Surrogate-model predictions for known or invented materials (not calculations)

Calculations on Na5CrI8 (space group P-3m1, trigonal) with ML-HSE06 hybrid DFT yield an ion-clamped dielectric constant of 3.6. Calculations on PbTeSe2 (space group Pm, monoclinic) with ML-HSE06 hybrid DFT yield an ion-clamped dielectric constant of 15.